## BaSc2Bi2O (P4/mmm)
ML-r2SCAN+rVV10 results
G: 34 GPa